Estimated by a model fitted to DFT

With estimated HSE06, we obtain for Ti on Si's site next to a vacancy of O in Si2N2O [Cmc21] a reaction energy gain for Ti_Si(0) + v_O(+2) → Ti_Si–v_O(+2) of 0.77 eV.
Calculations on Al at a site normally held by In in the first coordination shell of Nb substituting for In in zinc-blende InP [F-43m] with estimated HSE06 yield a binding energy evaluated at the conduction band's bottom of -0.03 eV.
Calculations on Se on As's site next to a vacancy of As in zinc-blende GaAs with ML-estimated HSE06 yield a binding energy at E_F = the valence band's top of -0.18 eV.
With surrogate HSE06, we obtain for the first-neighbour pair formed by a vacant Zn site and the Nb_Zn substitutional defect in zinc-blende ZnSe a fixed-charge binding energy (q = +1) of 0.29 eV.
Calculations on Se occupying one O site as a nearest neighbour of the Ca_Zr substitutional defect in baddeleyite (ZrO2) with surrogate HSE06 yield a binding energy (positive if they attract) (Ca_Zr(-2) + Se_O(+2) → Ca_Zr–Se_O(0)) of 1.49 eV.
With ML-estimated HSE06, we obtain for a K_i interstitial beside Ba replacing an In atom in bixbyite In2O3 [Ia-3] an association energy for Ba_In(-1) + K_i(+1) → Ba_In–K_i(0) of 0.55 eV.
With surrogate HSE06, we obtain for a Cu_Hf substitution paired with F on the O site in HfZrO4 [Pc] (an ordered alloy) a binding energy of the complex formed via Cu_Hf(-3) + F_O(+1) → Cu_Hf–F_O(-2) of 1.13 eV.
With ML-predicted HSE06, we obtain for Y on Ga's site next to interstitial Be in InGaZnO4 [P2/m] (an ordered alloy) a pair binding energy for a Fermi level at the valence band's top of 0.12 eV.
With ML-predicted HSE06, we obtain for the C interstitial as a nearest neighbour of As substituting for O in MgO [Fm-3m] a stabilization energy of the pair in As_O(+1) + C_i(+4) → As_O–C_i(+5) of -0.17 eV.
With ML-HSE06, we obtain for the nearest-neighbour pair of the Na_Si substitutional defect and a single N atom replacing C in 4H-SiC a binding energy with pair and constituents neutral of 4.21 eV.
Calculations on a Si_Ge substitution beside a Li_Ge substitution in rutile GeO2 with estimated HSE06 yield a binding energy with pair and constituents neutral of 0.44 eV.
Calculations on Ta in place of one Ga atom next to a Na atom at an interstitial site in β-Ga2O3 with estimated HSE06 yield a pair binding energy for a Fermi level at the conduction band's bottom of 0.11 eV.
With ML-HSE06, we obtain for B on Al's site next to C on As's site in zinc-blende AlAs [F-43m] a binding energy (positive if they attract) (between neutral defects) of -0.37 eV.
Calculations on the In-on-Cd substitution and Sn occupying one Cd site side by side in zinc-blende CdTe with surrogate HSE06 yield a charge-neutral pair binding energy of 0.15 eV.
Calculations on interstitial Ni beside Ge substituting for B in cubic BAs with ML-estimated HSE06 yield a binding energy (positive if they attract) (between neutral defects) of -0.05 eV.
Calculations on interstitial C next to interstitial vanadium (V, which isn't a vacancy) in diamond cubic Si [Fd-3m] with ML-predicted HSE06 hybrid DFT yield a binding energy (positive if they attract) (C_i(-1) + vanadium_i(0) → C_i–vanadium_i(-1)) of 2.24 eV.
Calculations on Ni at an interstitial site and As at a site normally held by Hf on neighbouring sites in hafnon, HfSiO4 with ML-estimated HSE06 yield a binding energy, neutral complex from neutral partners of 1.98 eV.
Calculations on In substituting for Ga next to S on the Sb site in zinc-blende GaSb [F-43m] with ML-HSE06 yield a binding energy with pair and constituents neutral of 0.27 eV.
With ML-HSE06, we obtain for the 1NN complex of one Be atom in an interstitial position with substitutional C on the Si site in β-Si3N4 an energy released by the reaction C_Si(-2) + Be_i(0) → C_Si–Be_i(-2) of 3.31 eV.
Calculations on S in place of one O atom next to a missing O atom in litharge-type SnO with estimated HSE06 yield a binding energy of the complex formed via S_O(0) + v_O(0) → S_O–v_O(0) of 0.21 eV.
Calculations on a single Cu interstitial next to the Na_Zn substitutional defect in wurtzite ZnO [P63mc] with estimated HSE06 yield a binding energy of the pair in charge state 0 of 0.87 eV.
With estimated HSE06, we obtain for substitutional Br on the O site paired with Y on the Cu sublattice at nearest-neighbour distance in cuprite Cu2O a neutral binding energy of 1.28 eV.
With ML-estimated HSE06, we obtain for an Y_Hf substitution beside In replacing a Hf atom in baddeleyite-type HfO2 a binding energy for all-neutral constituents of 1.06 eV.
With ML-HSE06, we obtain for the first-neighbour pair formed by a single Hf atom replacing W and the As_S substitutional defect in bulk 2H-WS2 a binding energy of the complex formed via As_S(-1) + Hf_W(-1) → As_S–Hf_W(-2) of -0.37 eV.